VNbS3O7F8 (P-1, #2) | ML-r²SCAN+rVV10 | hole eff. mass: 18.7 mₑ
IrNaSe2 (P-3m1, #164) | ML-r²SCAN+rVV10 | hole eff. mass: 1.14 mₑ
Al2CaSe2S2 (Cccm, #66) | ML-r²SCAN+rVV10 | hole eff. mass: 0.80 mₑ
C15H9BiO4 (P-1, #2) | ML-r²SCAN+rVV10 | hole eff. mass: 5.6 mₑ
Ca2AsN3 (Cmc21, #36) | ML-r²SCAN | hole eff. mass: 1.60 mₑ
InCoTlCl6 (C2, #5) | ML-r²SCAN+U+rVV10 | hole eff. mass: 2.21 mₑ
KI2F12H (I4/mcm, #140) | ML-r²SCAN | hole eff. mass: 12.5 mₑ
LuRbP4O12 (P21/c, #14) | ML-r²SCAN | hole eff. mass: 22.7 mₑ
Bi2Mn3Po2S4 (R-3m, #166) | ML-r²SCAN+rVV10 | hole eff. mass: 0.47 mₑ
CrInLaBr6 (C2, #5) | ML-r²SCAN+U+rVV10 | hole eff. mass: 6.8 mₑ
Cs2RbAs (P63/mmc) | ML-r²SCAN+rVV10 | hole eff. mass: 1.88 mₑ
(VO)2(PO4)2·H2O (P-1, #2) | ML-r²SCAN+U | hole eff. mass: 5.9 mₑ